{"formula": "YTl2AgS4", "sg": "P21", "xc": "ML-r²SCAN+rVV10", "remark": "without LO-TO splitting", "highest zone-center phonon frequency [cm⁻¹]": 315}
{"formula": "PaHfMoO₆", "sg": "P3̄1c", "xc": "ML-r²SCAN+U", "remark": "without LO-TO splitting", "highest zone-center phonon frequency [cm⁻¹]": 711}